Estimates, from a fitted model

ML-estimated bandgap [electronvolts]:
Al2Ag2Bi2Se3Cl8 (#190) = 1.99
Tl1.3Ag0.7Cu2SnS4 = 1.34
LiP15 = 1.57
Rb2PdCl4 (rubidium tetrachloropalladate) = 1.94
ZnAgPS3.8O0.2 = 2.83
NaCdCFO3 (#187) = 5.26
Sr2HgMn2(SRb)2 = 1.42
Cs0.15Na0.85F = 10.42